Machine-learning estimates, not calculations

Formula  Case  Theory  Remark  Transition level above valence band (0/-1) [eV]
baddeleyite-type HfO2  vacancy–boron complex (V_Hf–B_Hf)  surrogate DFT-HSE06  shallow levels aren't counted  1.29